Estimates for ideal, clean interfaces

| formula | method | remark | ideal work of separation [J/m2] |
|---|---|---|---|
| I4/mmm ZrH2(101) on I41md NbP(103) | ML-r²SCAN+rVV10 | - | 2.5 |
| MgO₂H₂(0001) covered by ZrGe(110) | ML-r²SCAN+rVV10 | this method failed a lab check: work of separation | 0.8 |
| RbN₃(001) covered by ZrSiO₄(110) | ML-r²SCAN+rVV10 | - | 0.6 |
| AlN(0001)A covered by HfB₂(0001) | ML-r²SCAN+rVV10 | this method failed a lab check: work of separation | 4.6 |
| MgSiAs₂(110) covered by Hf₂S(10-12) | ML-r²SCAN+rVV10 | this method failed a lab check: work of separation | 2.6 |
| Cmc21 MoP2(111) on Fm-3m Pd(110) | ML-r²SCAN+rVV10 | - | 3.7 |
| Hf(0001) covered by PdTe(0001) | ML-r²SCAN+rVV10 | - | 3.3 |
| V₃Ge(110) covered by MoGe₂(001) | ML-r²SCAN+rVV10 | - | 4.6 |
| KSnAs(10-10) covered by Pt(100) | ML-r²SCAN+rVV10 | this method failed a lab check: work of separation | 2.3 |
| I41/a SrWO4(001) on R-3c PrAlO3(01-12) | ML-r²SCAN+rVV10 | - | 1.3 |
| CdBr₂(0001) [4H polytype] covered by Ti₃SiC₂(0001) | ML-r²SCAN+rVV10 | this method failed a lab check: work of separation | 1.9 |
| Na₂S(111) covered by AlAs(111)A | ML-r²SCAN+rVV10 | - | 0.6 |